Formula; Symmetry; Theory; Shear modulus [GPa]
Sn4As3Se; Pmmm, orthorhombic; ML-r²SCAN; 34.3